Estimated by a model fitted to DFT

[ML-r2SCAN+rVV10] F-43m SiC(100) on Pm-3m Na3OCl(110): work of separation per unit area = 0.6 J m⁻²
[ML-r2SCAN+rVV10] cubic SrPd2(100)/tetragonal TaP(001): work of separation per unit area = 3.18 J m⁻²
[ML-r2SCAN+rVV10] orthorhombic Ca3VN3(010)/3R-CuCrO2(11-20): work of separation per unit area = 1.89 J m⁻²
[ML-r2SCAN+rVV10] hexagonal MoN(10-10)/face-centered cubic Pb(100): work of separation per unit area = 1.24 J m⁻²
[ML-r2SCAN+rVV10] P63/mmc NiAs(10-10) on P63/mmc Tc(0001): work of separation per unit area = 3.08 J m⁻²
[ML-r2SCAN+rVV10] hexagonal Zr5Ge3(10-10)/anti-ThCr2Si2-type Gd2BiO2(001): work of separation per unit area = 2.69 J m⁻²
[ML-r2SCAN+rVV10] tetragonal Nb4O5(100)/α-Ti2Se(100): work of separation per unit area = 3.95 J m⁻²
[ML-r2SCAN+rVV10] orthorhombic FeAl3Si2(001)/body-centered cubic Li(100): work of separation per unit area = 2.06 J m⁻²
[ML-r2SCAN+rVV10] cubic SrCl2(110)/cubic perovskite RbGeI3(110): work of separation per unit area = 0.25 J m⁻²
[ML-r2SCAN+rVV10] face-centered cubic Au(110)/pyrochlore Bi2Ru2O7(110): work of separation per unit area = 1.43 J m⁻²
[ML-r2SCAN+rVV10] tetragonal ZrAl3(001)/cubic Ca(111): work of separation per unit area = 1.84 J m⁻²
[ML-r2SCAN+rVV10] P4/mmm TiAlN2(001) [rock salt (100)] on Pm-3m LaZn(100): work of separation per unit area = 2.11 J m⁻²
[ML-r2SCAN+rVV10] Os(0001) on TiAl-ended Ti3AlN(001) (antiperovskite structure) (remark: this method has passed no lab check, and failed one on pairs that react): interface separation energy = 4.76 J m⁻²
[ML-r2SCAN+rVV10] tetragonal Hf5Te4(100)/cubic ZrB12(110): work of separation per unit area = 1.99 J m⁻²
[ML-r2SCAN+rVV10] film of Ce(001) on PtCoO2(11−20) (delafossite structure) (remark: this method has passed no lab check, and failed one on pairs that react): interface separation energy = 4.6 J m⁻²
[ML-r2SCAN+rVV10] P21/m TaS3(10-2) on Fm-3m HfC(100): work of separation per unit area = 0.97 J m⁻²
[ML-r2SCAN+rVV10] tetragonal CoGa3(001)/cubic Ca(100): work of separation per unit area = 2.11 J m⁻²
[ML-r2SCAN+rVV10] bcc Cr(110)/skutterudite IrAs3(110) (remark: this method failed a lab check: work of separation): work of separation per unit area = 3.03 J m⁻²
[ML-r2SCAN+rVV10] NaCl-type TbN(100)/rhombohedral BaGeF6(01-12): work of separation per unit area = 0.87 J m⁻²
[ML-r2SCAN+rVV10] L12-ordered CuAu3(110)/cubic Ba2MgWO6(100) (remark: this method failed a lab check: work of separation): work of separation per unit area = 1.23 J m⁻²
[ML-r2SCAN+rVV10] monoclinic MoO2(100)/chalcopyrite CaGeN2(100) (remark: this method failed a lab check: work of separation): work of separation per unit area = 2.24 J m⁻²
[ML-r2SCAN+rVV10] Pnma SrCaSi(100) on Pm-3m BaZrO3(100): work of separation per unit area = 1.6 J m⁻²
[ML-r2SCAN+rVV10] hexagonal Co(0001)/L12 ThRh3(111): work of separation per unit area = 3.73 J m⁻²
[ML-r2SCAN+rVV10] face-centered cubic Au(100)/hexagonal PdTe(10-10): work of separation per unit area = 1.39 J m⁻²
[ML-r2SCAN+rVV10] orthorhombic Cr3C2(001)/anti-ThCr2Si2-type Gd2BiO2(001): work of separation per unit area = 3.14 J m⁻²
[ML-r2SCAN+rVV10] hexagonal Cr2AlC(0001)/rhombohedral ZnTiO3(10-14) (remark: this method failed a lab check: work of separation): work of separation per unit area = 2.4 J m⁻²
[ML-r2SCAN+rVV10] Pm-3m Ni3Si(111) on P6/mmm ScB2(10-11): work of separation per unit area = 3.64 J m⁻²
[ML-r2SCAN+rVV10] orthorhombic WTe2(001)/body-centered cubic Na(100): work of separation per unit area = 0.7 J m⁻²
[ML-r2SCAN+rVV10] hexagonal Tm(0001)/rhombohedral CuGaO2(01-12) (remark: this method failed a lab check: work of separation): work of separation per unit area = 3.47 J m⁻²
[ML-r2SCAN+rVV10] film of Ni(001) on SnO2(100) (rutile structure) (remark: this method failed a lab check: a work of adhesion's change between two substrates): interface separation energy = 2.16 J m⁻²
[ML-r2SCAN+rVV10] cubic LaSn3(111)/4H-CdBr2(0001) (remark: this method failed a lab check: work of separation): work of separation per unit area = 0.38 J m⁻²
[ML-r2SCAN+rVV10] P6/mmm YB2(10-11) on P21/m TaSe3(10-2): work of separation per unit area = 1.64 J m⁻²